Estimated by a model fitted to DFT

We ran ML-estimated r2SCAN+rVV10 on Pm-3m ThRh3(111) on Cmcm YSi(010) and found that its work of separation W_sep is 2.82 J/m^2.
When Y(0001)/N-terminated antiperovskite-type Ti3AlN(001) is calculated with ML-estimated r2SCAN+rVV10 (remark: this method has passed no lab check, and failed one on pairs that react), the work of separation W_sep is 2.51 J/m^2.
We ran ML-estimated r2SCAN+rVV10 on a film of Ru(0001) on RuAs2(010) (remark: this method failed a lab check: work of separation) and found that its work of separation W_sep is 3.11 J/m^2.
When P6/mmm YSi2(10-11) on Cmcm ZrSi2(001) is calculated with ML-estimated r2SCAN+rVV10, the work of separation W_sep is 1.87 J/m^2.
When C2/m Ta2Te3(20-1) on Fm-3m Al(100) is calculated with ML-estimated r2SCAN+rVV10, the work of separation W_sep is 0.48 J/m^2.
We ran ML-estimated r2SCAN+rVV10 on a film of Cu2CdSiTe4(110) on LaYO3(001) and found that its work of separation W_sep is 0.94 J/m^2.
We ran ML-estimated r2SCAN+rVV10 on Pm-3m YB6(110) on P6/mmm LaGa2(10-12) and found that its work of separation W_sep is 2.43 J/m^2.
When a film of CaO(100) on CdAs2O6(10-12) is calculated with ML-estimated r2SCAN+rVV10, the work of separation W_sep is 1.11 J/m^2.